Values estimated by a neural network for possibly hypothetical materials (not calculations)

formula & space group & system & functional & result \\
\hline
monoclinic Mn$_{3}$Se$_{2}$S & Cm, monoclinic & - & ML-r2SCAN+D4 & Tr(κ$_{L}$)/3 of the isotopically pure material at 300 K (BTE, r2SCAN functional) 4.6 W/mK \\
tetragonal Ba$_{2}$LaNbO$_{6}$ & I4/m, tetragonal & at 300 K & ML-DFT (r2SCAN) & isotope-pure lattice thermal conductivity (LTC) 1.18 W/mK \\
BaCuGe2P3 & P21/m & at 300 K & ML-DFT (r2SCAN) & isotope-pure lattice thermal conductivity (LTC) 1.61 W/mK \\
rhombohedral Na$_{6}$SeO$_{6}$ & R$\bar{3}$, rhombohedral & at 300 K & ML-DFT (r2SCAN) & isotope-pure lattice thermal conductivity (LTC) 3.7 W/mK \\
CaBr2 & P-62m & at 300 K & ML-r2SCAN+rVV10 & isotope-pure lattice thermal conductivity (LTC) 0.86 W/mK \\
triclinic RbVO$_{2}$(BrO$_{3}$)$_{2}$ & P$\bar{1}$, triclinic & at 300 K & ML-DFT (r2SCAN) & isotope-pure lattice thermal conductivity (LTC) 0.72 W/mK \\
orthorhombic zinc sulfate & Cmmm, orthorhombic & temperature: 300 & ML-DFT (r2SCAN) & Tr(κ$_{L}$)/3 of the isotopically pure material at 300 K (BTE, r2SCAN functional) 7.8 W/mK \\
monoclinic Fr$_{3}$CsY$_{2}$I$_{2}$Br$_{9}$ & Cm, monoclinic & at 300 K & ML-r2SCAN+rVV10 & isotope-pure lattice thermal conductivity (LTC) 0.273 W/mK \\